Machine-learning estimates, not calculations

crystal  symmetry  system  method  result
zinc-blende SiGe  -  Sb on Si's site next to Zn on Si's site, an ordered alloy  ML-predicted HSE06  binding energy (Fermi level at mid-gap) 0.58 eV
2H-WSe2  P63/mmc  nearest-neighbour pair of interstitial Na and the O-on-Se substitution  estimated HSE06  E_B (neutral) 0.03 eV
beta-Ga2O3  C2/m  vacancy of O next to interstitial F  ML-predicted HSE06  binding energy (positive if they attract) (Fermi level at mid-gap) 2.14 eV
HfZrO4  Pc  Mn-on-Hf substitution with Sr on the Hf sublattice as its nearest neighbour, an ordered alloy  ML-HSE06  binding energy for Mn_Hf(0) + Sr_Hf(-1) → Mn_Hf–Sr_Hf(-1) 0.75 eV
GaSb-I  -  Al in place of one Ga atom paired with an Y_Ga substitution  ML-predicted HSE06  binding energy associated with Al_Ga(0) + Y_Ga(0) → Al_Ga–Y_Ga(0) 0.02 eV
wurtzite GaN  -  complex of Al replacing a Ga atom and a Cl atom at an interstitial site  ML-HSE06  binding energy for E_F pinned at the conduction band's bottom 0.33 eV
cubic calcium difluoride  -  C at the F position neighboring vanadium in an interstitial position  estimated HSE06 hybrid DFT  complex binding energy for neutral defects (> 0 is attractive) 5.46 eV
4H-SiC  -  V_C-Li_i complex  ML-estimated HSE06  binding energy of the complex formed via v_C(+1) + Li_i(+1) → v_C–Li_i(+2) 0.8 eV
monoclinic HfO2  P21/c  Li on the Hf sublattice paired with Lu occupying one Hf site at nearest-neighbour distance  surrogate HSE06  fixed-charge binding energy (q = +2) 0.83 eV
C  Fd-3m  single F interstitial next to Mg on the C sublattice  ML-predicted HSE06  complex binding energy, Mg_C(+1) + F_i(-1) → Mg_C–F_i(0) 3.26 eV
wurtzite ZnO  -  complex of carbon at an oxygen site and a V_Zn vacancy  ML-estimated HSE06  binding energy of the +2 complex 5.16 eV
rutile SnO2  -  nearest-neighbour pair of Fe at an interstitial site and the Zn_Sn substitutional defect  ML-HSE06  binding energy for all-neutral constituents 5.15 eV